## (100) ZrY2 surface in Cmmm
ML-RPBE results
energy of sulfur adsorption with the revised Perdew–Burke–Ernzerhof (RPBE) functional: -3.7 eV

## P6/mmm AlB2(0001) on Pnma Ca2Si(100)
ML-r2SCAN+rVV10 results
remark: this method failed a lab check
interfacial work of separation: 2.0 J m-2